CaHfPt2Ga2 (space group P-3m1) was studied in ML-DFT-r2SCAN, where its bulk modulus B equals 102 GPa.
triclinic Li₂Sr₉K₄Br₂₄ (space group P-1) was studied in ML-r²SCANh, where its estimated band gap equals 5.58 eV.
Within ML-r²SCAN+rVV10, the Mo(111)/1L-WSSe (Se side down) contact is found to have an ideal work of separation (unrelaxed) of 1.18 J/m^2.
Within ML-DFT-HSE06, rhombohedral rubidium niobate (space group R3m) is found to have an electronic part of the relative permittivity (εel) of 4.35.
Within ML-DFT-r2SCAN, amorphous SiO₂/HfO₂ with a mixed-oxide dipole layer (75% Ga, 25% B) (remark: a learned potential made the glass; this method failed a lab check; the HfO2 is largely crystalline) is found to have a shift in threshold voltage of 0.097 V.
tetragonal Au₄Ba₃(110) surface (space group I4/mmm) was studied in ML-DFT-r2SCAN, where its electron work function equals 2.52 eV.
Within ML-r²SCAN with HSE06 band edges, the Cu_As defect in monoclinic Be₂Ge₂AsP₃ (space group C2) (at the chemical potential limit most favorable to the defect) (remark: further charges may be stable) is found to have a ΔHf (EF = E_VBM + Eg/2) of 1.83 eV.
monoclinic SnSc₂O₅ (space group C2/c) was studied in ML-r²SCAN+rVV10, where its estimated band gap equals 4.28 eV.
Within ML-DFT-r2SCAN, monoclinic OCo₆Ru₃(10-2) surface (space group P2₁/m) is found to have an O adsorption energy (r2SCAN) of -0.23 eV.
tetragonal lithium aluminum oxide(001) surface (space group P-4m2) was studied in ML-r²SCAN+rVV10, where its surface energy γ equals 1.37 J/m^2.
Cs2NaBiF6 (space group Fm-3m) was studied in ML-DFT-r2SCAN, where its elastic shear modulus equals 19.5 GPa.
Within ML-r²SCAN with HSE06 band edges, the V_Cu defect in monoclinic CuLi₂F₅ (space group P2/c) (remark: further charges may be stable) is found to have a (0/−) thermodynamic transition level above the valence band edge of 2.28 eV.
Within ML-r²SCAN+rVV10, monoclinic ScY₂Rb₃S₆(20-1) surface (space group C2/m) is found to have an IP of 4.24 eV.
La2Fe3Cu9P7 (space group P-6) was studied in ML-DFT-r2SCAN, where its elastic shear modulus equals 60 GPa.
Within ML-DFT-HSE06, monoclinic Ag₄GaZr₂Sr₃F₂₁ (space group P2/m) is found to have an electronic part of the relative permittivity (εel) of 2.35.
Within ML-DD-RSH-CAM, the F_Te defect in orthorhombic IrPTe (space group Pca2₁) (remark: further charges may be stable) is found to have a (+/0) thermodynamic transition level above the valence band edge of 1.01 eV.